Estimated by a model fitted to DFT

According to ML-estimated r2SCAN+rVV10, Pm-3m NiAl(110) on Cmcm YSi(111) has a work of separation of 2.3 J/m².
According to ML-estimated r2SCAN+rVV10, AgMg(110) on CaF2(111) (fluorite structure) (remark: this method failed a lab check: a work of adhesion's change between two substrates) has a work of separation of 0.56 J/m².
At the ML-estimated r2SCAN+rVV10 level, P6/mmm LaZn5(0001) on I4/mcm Ir3Si(101) shows a work of separation of 4.09 J/m².
According to ML-estimated r2SCAN+rVV10, Pm-3n tungsten(110) on a Pm-3m scandium trialuminide (110) substrate has a work of separation of 4.18 J/m².